Calculated results with some random noise added

At the approximate HSE06 level, a gallium atom occupying an aluminum site in corundum (Al2O3) (remark: some electrons of Ga_Al(-2) may be the host's own) shows a transition level above valence band (0/-2) of 7.42 eV.
According to approximate HSE06, a complex of a Sc_Hf substitution and yttrium replacing a hafnium atom in monoclinic HfO2 has a binding energy (positive if they attract) (between neutral defects) of 1.47 eV.